Ni2Ti3O8 (space group C2/m, monoclinic), evaluated at temperature T = 300 K | ML-r2SCAN+U | isotope-pure lattice thermal conductivity (LTC): 5.1 W/(m K)
In0.625Al0.375As0.375Sb0.625/Al0.5625Ga0.4375Sb heterojunction, (001) orientation, at the in-plane lattice constant of GaSb | ML-HSE06 + spin-orbit coupling (remark: this method failed a lab check) | valence band offset (In0.625Al0.375As0.375Sb0.625 relative to Al0.5625Ga0.4375Sb): -0.02 eV
CaMn8Co15O32 (space group P-1, triclinic) | ML-r2SCAN+U | bulk modulus B: 187 GPa
InGe2Bi(0 1 0) (space group Pmmn, orthorhombic) | ML-r2SCAN+rVV10 | specific surface energy: 0.60 J/m²
interface between V3Pt and zinc telluride (110) | ML-r2SCAN | γ_int: 1.35 J/m²
RbAgGa2Br8 (space group P-3, trigonal) | ML-r2SCAN+rVV10 | effective hole mass: 3.9 m_e
Hf3Ga on amorphous Al2O3 with 7 O/nm² between them | ML-r2SCAN (remark: a learned potential made the glass) | unrelaxed work of adhesion: 2.71 J/m²
Sr3HoHf2SbO11 (space group P2_1/c, monoclinic) | ML-HSE06 | high-frequency dielectric constant ε∞: 3.74
amorphous Te-W-Ge (33 at.% W and 25 at.% Ge, balance Te) | ML-r2SCAN (remark: a learned potential made the glass) | static relative permittivity: 19.6
CdB2Te4 (space group I-4, tetragonal) | ML-r2SCAN and r2SCAN+rVV10 | ε(0): 10.9
Mg2MnSbO6 (space group Cmcm, orthorhombic) | ML-r2SCAN+U | G: 80 GPa
In0.625Ga0.375P/In0.4375Al0.5625P0.625Sb0.375 heterojunction, (001) orientation, at the in-plane lattice constant of GaAs | ML-HSE06 + spin-orbit coupling (remark: this method failed a lab check) | valence band offset (In0.625Ga0.375P relative to In0.4375Al0.5625P0.625Sb0.375): -0.70 eV
Fd-3m Si(100) on F-43m ZnS(110) | ML-r2SCAN+rVV10 with HSE06 band edges | valence band offset (Si relative to ZnS): 1.69 eV
ScAu (space group R-3m, rhombohedral) | ML-r2SCAN | G: 32.0 GPa
amorphous Se-Te-Mg (12 at.% Te and 3 at.% Mg, balance Se) | ML-r2SCAN+rVV10 (remark: a learned potential made the glass) | formation energy per atom (E_form): 0.06 eV per atom
Rb6HCl5 (space group C2/m, monoclinic) | ML-r2SCAN | me*: 0.97 m_e
WIr on Ge(111) | ML-r2SCAN with HSE06 band edges (remark: this method failed a lab check) | n-type Schottky barrier: 0.64 eV
In0.75Ga0.25As/Al0.1875Ga0.8125As0.375Sb0.625 heterojunction, (001) orientation, at the in-plane lattice constant of InP | ML-HSE06 + spin-orbit coupling (remark: this method failed a lab check) | conduction band offset (Al0.1875Ga0.8125As0.375Sb0.625 relative to In0.75Ga0.25As): 0.83 eV
RhWC2 (space group R-3m) | ML-r2SCAN | predicted band gap: 0.00 eV
HfZr26In7 (space group Pmm2, orthorhombic) | ML-r2SCAN | bulk modulus B: 98 GPa
amorphous TiSiON (19.2 at.% Ti, 17.1 at.% Si, 45.9 at.% O and 17.8 at.% N) | an ML model of a learned potential | ρ: 3.42 g cm⁻³
Na2Sr4Y3B11WO29 (space group Pm) | ML-r2SCAN | me*: 11.7 m_e
In0.0625Al0.75Ga0.1875Sb/In0.0625Ga0.9375As0.125Sb0.875 heterojunction, (001) orientation, at the in-plane lattice constant of InAs | ML-HSE06 + spin-orbit coupling (remark: this method failed a lab check) | conduction band offset (In0.0625Ga0.9375As0.125Sb0.875 relative to In0.0625Al0.75Ga0.1875Sb): -0.58 eV
interface between YRh5 and aluminum phosphide (001) | ML-r2SCAN | γ_int: -0.88 J/m²